Neural-network predictions for possibly hypothetical materials (not first-principles results):

CuPdVO6 (P21/m) was studied in ML-r2SCAN, quasi-harmonic to first order, where its mean linear thermal expansion coefficient at 300 K from r2SCAN equals 8.3 10⁻⁶/K.
Within ML-r2SCAN, Y5RuIn4 (P4/mmm) is found to have a shear modulus of elasticity of 30.6 GPa.